# ML estimates (not first-principles results)

With ML-r2SCAN and r2SCAN+rVV10, we obtain for tetragonal NaCuPS4 in I4/mcm, No. 140 a total (electronic + ionic) dielectric constant of 9.4. Calculations on orthorhombic Tl4BaI6 in Pbam, No. 55 with ML-r2SCAN and r2SCAN+rVV10 yield a total (electronic + ionic) dielectric constant of 14.9.